Properties predicted by machine learning for known or invented materials (not calculations):

We ran ML-r²SCAN on Sc6CoGa5 (space group No. 65) and found that its r2SCAN plasma frequency is 2.4 eV.
We ran ML-r²SCAN on MgNi5Ga6 (space group No. 65) and found that its unscreened plasma frequency is 5.7 eV.
We ran ML-r²SCAN on Mn6Cu3PdPt9W3 (space group P-4m2) and found that its unscreened plasma frequency is 2.8 eV.
When BaGaSn2 (space group No. 11) is calculated with ML-r²SCAN, the unscreened plasma frequency is 4.1 eV.
When La8C3NS4 (space group No. 166) is calculated with ML-r²SCAN, the unscreened plasma frequency is 2.7 eV.
When Nb6Ni15Ag15Mo4 (space group P2/m) is calculated with ML-r²SCAN, the unscreened plasma frequency is 2.9 eV.
When Cr3As (space group Pna21) is calculated with ML-r²SCAN, the unscreened plasma frequency is 1.4 eV.
When Ti5Mo4Pd (space group No. 123) is calculated with ML-r²SCAN, the unscreened plasma frequency is 5.2 eV.
We ran ML-r²SCAN on Zr3ScPd8Rh4 (space group No. 225) and found that its unscreened plasma frequency is 3.7 eV.
When U2AsP (space group No. 194) is calculated with ML-r²SCAN, the unscreened plasma frequency is 1.9 eV.
When W2NiRu (space group P4/mmm) is calculated with ML-r²SCAN, the unscreened plasma frequency is 6.5 eV.
When LiFe5S8 (space group No. 216) is calculated with ML-r²SCAN, the unscreened plasma frequency is 1.1 eV.
When Ti8Nb6Pd4RhAu (space group No. 200) is calculated with ML-r²SCAN, the unscreened plasma frequency is 2.6 eV.
We ran ML-r²SCAN on Sr2Pd6As5 (space group I4/mmm) and found that its unscreened plasma frequency is 4.0 eV.
When BaPdSi2 (space group No. 63) is calculated with ML-r²SCAN, the unscreened plasma frequency is 4.4 eV.
We ran ML-r²SCAN on La5YCo3 (space group C2/m) and found that its unscreened plasma frequency is 2.3 eV.
We ran ML-r²SCAN on Sc6InCo2SiPt4 (space group P3m1) and found that its unscreened plasma frequency is 2.2 eV.
When Mg2Zn9Sn (space group P4/mmm) is calculated with ML-r²SCAN, the unscreened plasma frequency is 8.2 eV.
We ran ML-r²SCAN on ScNiPtGa (space group No. 164) and found that its unscreened plasma frequency is 4.5 eV.
When PbBi3 (space group No. 229) is calculated with ML-r2SCAN+rVV10, the unscreened plasma frequency is 8.1 eV.
We ran ML-r²SCAN on Zr7Sc2As2Ru2 (space group P42/mnm) and found that its unscreened plasma frequency is 1.8 eV.
We ran ML-r²SCAN on YMg2ZnSn3Au9 (space group No. 131) and found that its unscreened plasma frequency is 5.5 eV.
We ran ML-r²SCAN on MgTi2Ga8Co5Au2 (space group No. 123) and found that its unscreened plasma frequency is 3.4 eV.
When AuGa2Te4 (space group P-42m) is calculated with ML-r²SCAN, the unscreened plasma frequency is 2.7 eV.